A neutral vacancy on the Cu sublattice in orthorhombic Cu3 In2 (Pnma, No. 62) was studied in ML-r2SCAN, where its change in net magnetic moment per vacancy equals 0.000 μ_B.